A fitted model's guesses for real and hypothetical materials (not first-principles results).

formula; symmetry; functional; result
MnAu2 (1 1 0); I4/mmm; ML-RPBE; H adsorption energy (RPBE) 0.2 eV
Co6B (1 0 0); P21/m; ML-BEEF-vdW, on RPBE's structures; CO adsorption energy (BEEF-vdW) -1.6 eV
TaVIn3Ga3Ni24 (0 0 1); P1; ML-RPBE; ΔE_ads(OOH) at the RPBE level 3.3 eV
PtSnBi (0 1 0); Pca21; ML-RPBE; ΔE_ads(OH) at the RPBE level 0.4 eV